Rough figures, taken from calculations and perturbed at random

compound  space group  system  functional  remark  result
corundum (Al2O3)  -  N substituting for O in the first coordination shell of substitutional Mg on the Al site  approximate HSE06  Mg_Al–N_O(+4) can rearrange into a lower defect; Mg_Al–N_O(+4) may not be converged  +4/+3 level, VBM-referenced -0.21 eV
wurtzite AlN  P63mc  H interstitial next to Hf occupying one Al site  approximate HSE06  -  binding energy (positive if they attract) (Hf_Al(+1) + H_i(+1) → Hf_Al–H_i(+2)) -0.13 eV
hafnon, HfSiO4  -  complex of a V_Hf vacancy and a H_i interstitial  approximate HSE06  -  transition level for -1/-3 relative to the VBM 1.55 eV
zircon, ZrSiO4  -  substitutional N on the O site paired with a single F atom replacing O at nearest-neighbour distance  approximate HSE06  -  association energy for F_O(+1) + N_O(0) → F_O–N_O(+1) -0.05 eV
monoclinic ZrO2  -  interstitial O paired with interstitial O  approximate HSE06  O_i–O_i(0) is lower with its parts further apart  energy lowering upon pairing, O_i(0) + O_i(0) → O_i–O_i(0) -0.61 eV
InGaZnO4  P2/m  1NN complex of Mg occupying one Zn site with a vacancy left by a missing In atom, an ordered alloy  approximate HSE06  the host may rearrange around Mg_Zn–v_In(0); Mg_Zn–v_In can rearrange into a lower defect; the host may rearrange around v_In(0)  E_B (neutral) -0.88 eV
HfZrO4  Pc  silicon atom occupying a hafnium site beside a silicon atom occupying a hafnium site, an ordered alloy  approximate HSE06  -  binding energy of the pair in charge state +1 1.23 eV
bixbyite In2O3  Ia-3  Sn in place of one In atom next to an extra, interstitial F atom  approximate HSE06  Sn_In–F_i(+1) is lower with its parts further apart  CBM-referenced depth of ε(+1/0) 2.44 eV
cubic BN  -  Al on interstitial sites in the +1 charge state  approximate HSE06  At the highest saddle the closed shell isn't the lowest electronic state  migration enthalpy (in all three dimensions) 4.16 eV
Si  Fd-3m  F migration by the interstitial mechanism, diamond-cubic, charge +1  approximate r2SCAN  At the lowest form or the saddle a carrier is only weakly bound, and spreads over much of the supercell  migration barrier (in all three dimensions) 1.76 eV
HfO2  P21/c  S migration by the interstitial mechanism, monoclinic, charge -2  approximate r2SCAN  r2SCAN's barrier changed by +0.62 eV from the smaller supercell to the larger, so it may not be converged in the cell's size; The r2SCAN search in 240 sites also met a path whose top is at only about 1.2 eV  hopping barrier for long-range diffusion (within the (1 0 0) plane) 1.46 eV
alpha-quartz SiO2  -  nearest-neighbor pair of Mg at a Si site and substitutional B on the Si sublattice  approximate HSE06  -  0/-1 ionization level above the VBM 3.41 eV
SiGe, ordered as zinc blende (the real alloy is random)  -  P(i) [-1]  approximate r2SCAN  -  energy barrier for diffusion (excluding formation) (in all three dimensions) 0.87 eV
BAs  F-43m  interstitially diffusing Zn carrying total charge 0, zinc-blende  approximate r2SCAN  In r2SCAN a form with the displaced host atom further from the guest, or the host further rearranged, lies up to 0.3 eV below the lowest compact form  hopping barrier for long-range diffusion (in all three dimensions) 1 eV
diamond-cubic Ge  Fd-3m  1NN complex of the C-on-Ge substitution with an interstitial Li atom  approximate HSE06  -  binding energy (positive if they attract) (between neutral defects) -0.26 eV
GaN  P63mc  sulfur migration by the vacancy mechanism, wurtzite, on N's site, paired with a vacancy of N, charge +2  approximate HSE06  The guest and the vacancy have formal charges of one sign, so they may repel, and be kept together only by the definition  kinetic barrier to long-range diffusion (within the (0 0 1) plane) 4.46 eV
β-Ga2O3  C2/m  Ca_Ga-Ge_Ga pair  approximate HSE06  -  binding energy of the neutral pair 3.74 eV
CaF2  Fm-3m  single O atom replacing F in the first coordination shell of H at an interstitial site  approximate HSE06  the host may rearrange around O_F(+1)  complex binding energy for total charge +2 -0.58 eV
C  Fd-3m  vacancy on the C site paired with a H interstitial  approximate HSE06  -  binding energy (positive if they attract) (v_C(-1) + H_i(-1) → v_C–H_i(-2)) 5.7 eV
ZnS  F-43m  La_int(+3), zinc-blende  approximate r2SCAN  -  hopping barrier for long-range diffusion (in all three dimensions) 0.81 eV
β-Si3N4  -  Al replacing a Si atom next to O substituting for N  approximate HSE06  -  defect-pair binding energy for Al_Si(-1) + O_N(+1) → Al_Si–O_N(0) 1.73 eV
YOF  -  Zn in interstitial configuration, q = +2, rhombohedral  approximate r2SCAN  -  migration barrier (within the (0 0 1) plane) 2.94 eV
Au  -  Ti on the Au site paired with a Au vacancy, fcc  approximate r2SCAN  -  long-range migration barrier (in all three dimensions) 0.91 eV
4H-SiC  P63mc  nearest-neighbour pair of the C_i defect and Si at a site normally held by C  approximate HSE06  Si_C–C_i(+2) has rearranged away from the named sites  complex binding energy for total charge +2 3.03 eV
TiO2  I41/amd  N migration by the interstitial mechanism, anatase, charge -1  approximate HSE06  -  long-range migration barrier (within the (0 0 1) plane) 1.99 eV
CuAu-I ordered InGaAs2  P-4m2  extra H atom between lattice sites as a nearest neighbour of the Si-on-Ga substitution, an ordered alloy  approximate HSE06  -  fixed-charge binding energy for Si_Ga(+1) + H_i(+1) + 2 e⁻ → Si_Ga–H_i(0) 0.35 eV
SnO2  P42/mnm  -1 state of F in interstitial configuration, rutile  approximate HSE06  -  kinetic barrier to long-range diffusion (along [0 0 1]) 0.29 eV